Within ML-HSE06 hybrid DFT, Ti$_{3}$Sc$_{4}$O$_{12}$ (space group P-1, no. 2) is found to have an electronic permittivity of 4.85.
Within ML-r2SCAN meta-GGA, Ba4SrGe5O15 (space group P4/mmm) is found to have an electronic permittivity of 4.44.
AlBMoO$_{6}$ (space group P4$_{2}$nm, no. 102) was studied in ML-r2SCAN+U and HSE06, where its electronic permittivity equals 4.90.
Within ML-HSE06 hybrid DFT, Ga$_{3}$Tl$_{3}$La$_{15}$NaSe$_{28}$ (space group R-3m, no. 166) is found to have an electronic permittivity of 6.29.
Within ML-r2SCANh, Li5Ac2CrInO10 (space group P1) is found to have an electronic permittivity of 4.02.
Within ML-r2SCAN meta-GGA, RhCoSr$_{2}$O$_{5}$ (space group Cmc2$_{1}$, no. 36) is found to have an electronic permittivity of 6.21.
AlNi$_{2}$Ti$_{2}$Sb (space group I-42d, no. 122) was studied in ML-r2SCAN meta-GGA, where its electronic permittivity by r2SCAN equals 22.2.
Within ML-r2SCAN meta-GGA, SrTaO2N (space group Cc) is found to have an electronic permittivity of 6.28.
Within ML-r2SCAN meta-GGA, Pd$_{2}$CaSr$_{7}$O$_{12}$ (space group R32, no. 155) is found to have an electronic permittivity by r2SCAN of 4.53.
Within ML-HSE06 hybrid DFT, Nb$_{2}$Ta$_{2}$MgLi$_{2}$O$_{8}$ (space group P2/m, no. 10) is found to have an electronic permittivity of 7.00.
Mg5Nb4O15 (space group P3) was studied in ML-r2SCAN meta-GGA, where its electronic permittivity by r2SCAN equals 4.35.
H$_{2}$Se$_{2}$O$_{7}$ (space group C2/c, no. 15) was studied in ML-r2SCAN meta-GGA, where its electronic permittivity equals 2.79.